## CsFeSiO4 [I-4]
ML-r²SCAN+U results
energy by which FM order is favored over the best competing order: -7 meV per magnetic atom

## YbCo [Pm-3m]
ML-r2SCAN meta-GGA results
magnetization: 0.05 T

## NaCuVF7 [C2/c]
ML-r²SCAN+U results
gap to the next-higher conduction band in the same spin channel: 0.0 eV

## BaMoN2 [I-42d]
ML-r²SCAN+rVV10 results
E: 81 GPa

## AgScP2Te6 [P-31c]
ML-r²SCAN+rVV10 and r²SCAN results
total infrared absorption intensity: 2307 km/mol

## Ag2NiTiS4 [P21/m]
ML-r²SCAN+rVV10 and r²SCAN results
binding energy of the hole polaron: 15 meV

## In7GaP8 [F-43m], at 300 K
ML-r²SCAN+rVV10 results
phonon thermal conductivity for a grain size of 100 nm: 12 W/(m·K)

## BaCaCoF7 [P2/c]
ML-r²SCAN+U results
maximum sphere-projected spin moment: 3.1 μB

## La3CoNi [C2/m]
ML-r2SCAN meta-GGA results
E_coh per atom: 4.3 eV per atom

## MgTa2Sb [Cmcm]
ML-r2SCAN meta-GGA results
interband imaginary permittivity ε″ at 2 eV: 19

## hexagonal WN(0001)/cubic Mo3Si(100) interface
ML-r²SCAN+rVV10 results
contact potential Vc: 1.2 eV

## Hf6Mn2AgS16 [Amm2]
ML-r²SCAN+rVV10 results
maximum phonon gap width Δω_max: 10 cm-1